Estimates, from a fitted model

# ML-estimated room-temperature resistivity [μΩ cm]; ML-estimated heat conductivity [W/(cm K)]; ML-estimated polycrystalline shear modulus [GPa]; ML-estimated fusion temperature [kelvin]
Zr<sub>3</sub>CdO 72 0.13 64 1873
Zr<sub>2</sub>Te<sub>2</sub>P 80 0.11 29.0 1727
SrCo1.66Ni0.34As2 (I4/mmm) 74 0.12 36.6 1368
cubic La<sub>0.69</sub>Lu<sub>0.31</sub>As (Fm-3m) 230 0.020 44.2 2258
Mn<sub>4</sub>NiN<sub>2</sub> 120 0.11 87 1473
CeIrAl<sub>3</sub> 80 0.051 55 1682
V<sub>0.9</sub>Ca<sub>0.1</sub>AlP 190 0.057 78 1813
GePd3C 74 0.12 41.3 1181